Machine-learning estimates, not calculations

With ML-predicted r²SCAN+rVV10, we obtain for the chalcopyrite AgAlTe2(110)/cubic CoO(100) interface a work of separation of 0.71 J/m².
With ML-predicted r²SCAN+rVV10, we obtain for the orthorhombic AlO2H(100)/rhombohedral LaAlO3(11-20) interface a work of separation of 1.33 J/m².
With ML-predicted r²SCAN+rVV10, we obtain for the cubic PtSn2(110)/cubic RbAu(110) interface (remark: this method failed a lab check: work of separation) a work of separation of 0.9 J/m².
With ML-predicted r²SCAN+rVV10, we obtain for Rh(111) on Re-ended ReB2(0001) (rhenium diboride structure) (remark: this method has passed no lab check, and failed one on pairs that react) a work of separation of 5.39 J/m².
With ML-predicted r²SCAN+rVV10, we obtain for the B-ended aluminium diboride-structured NbB2(0001)/Sr(001) interface (remark: this method has passed no lab check, and failed one on pairs that react) a work of separation of 2.59 J/m².
With ML-predicted r²SCAN+rVV10, we obtain for the hexagonal Hf(0001)/tetragonal Nb3Si2(110) interface a work of separation of 4.23 J/m².
With ML-predicted r²SCAN+rVV10, we obtain for the orthorhombic Nb5B6(010)/tetragonal Mn2Au(001) interface a work of separation of 4.96 J/m².
Calculations on the tetragonal Ta2Ni(110)/monoclinic NbAs2(10-1) interface with ML-predicted r²SCAN+rVV10 yield a work of separation of 3.63 J/m².
Calculations on the cubic NiAl(110)/pyrite CoS2(100) interface with ML-predicted r²SCAN+rVV10 yield a work of separation of 1.63 J/m².
With ML-predicted r²SCAN+rVV10, we obtain for I-42d CuInS2(101) on Pm-3m PbTiO3(110) a work of separation of 0.73 J/m².
Calculations on I4/mcm Mo5Si3(110) on Pm-3m Rb3AuO(110) with ML-predicted r²SCAN+rVV10 (remark: this method failed a lab check: work of separation) yield a work of separation of 1.1 J/m².
Calculations on the body-centered cubic W(110)/delafossite PtCoO2(01-12) interface with ML-predicted r²SCAN+rVV10 yield a work of separation of 3.96 J/m².